Approximate values from a learned model (not first-principles results).

K0.5Na0.5TaO3/BaZr0.5Sn0.5O3 on PbHfO3(001) was studied in an ML model of a dielectric-dependent hybrid+SOC (remark: this method failed a lab check), where its barrier height for holes going from the first layer to the second layer equals 0.52 eV.
Within an ML model of a dielectric-dependent hybrid+SOC, β-AlIn0.25Ga0.75O3/β-Al1.5In0.25Ga0.25O3 on β-Al0.75Ga1.25O3(010) (remark: this method failed a lab check) is found to have a barrier height for holes going from the first layer to the second layer of 0.13 eV.
Within an ML model of a dielectric-dependent hybrid+SOC, a β-AlxIn1−xGaO3 (x = 0.75)/β-(AlxSc1−x)2O3 (x = 0.375) heterostructure on β-Ga2O3(−201) (remark: this method failed a lab check) is found to have a barrier height for holes going from the first layer to the second layer of 0.19 eV.
a NaSbO3/Y0.5Bi0.5Al0.25Sc0.75O3 heterostructure on KTaO3(001) was studied in an ML model of a dielectric-dependent hybrid+SOC (remark: this method failed a lab check), where its barrier height for holes going from the first layer to the second layer equals -1.52 eV.